Values estimated by a neural network:

ML-r2SCAN+rVV10 gives Mg0.52Ga0.48O1.24 glass (remark: a learned potential made the glass) an E of 118 GPa.